| crystal | symmetry | system | theory | remark | result |
|---|---|---|---|---|---|
| Co3YS4 | Pm-3n, cubic | neutral vacancy on the cobalt sublattice, Co-rich | ML-r²SCAN | - | formation energy 0.30 eV |
| Hf4SiGeP2 (10-12) surface | P-62c, hexagonal | - | ML-r²SCAN | - | work function 3.71 eV |
| IrNiLa6 | C2/m, monoclinic | - | ML-r²SCAN+rVV10 | - | plasma frequency 2.58 eV |
| amorphous Ge–Sb–Te–S (24 at.% Ge, 21 at.% Sb, 27 at.% Te and 28 at.% S) | - | - | ML-r²SCAN+rVV10 | a learned potential made the glass | density 4.83 g/cm³ |
| YSb/SiGe (100) | - | - | ML-r²SCAN with HSE06 band edges | this method failed a lab check | electron barrier 0.46 eV |
| Sn3Ba2Ge2 (001) surface | C2/m, monoclinic | - | ML-GGA-PBEsol | - | work function 3.31 eV |
| Ni2As2O7 | C2/c, monoclinic | antisite arsenic on the nickel sublattice, under the most favorable growth conditions for the defect | ML-r²SCAN with HSE06 band edges | further charges may be stable | formation energy with Fermi level in mid gap 1.79 eV |
| amorphous In63Zn22Si15 oxide | - | - | ML-r²SCAN+rVV10 | a learned potential made the glass | formation energy -1.95 eV/atom |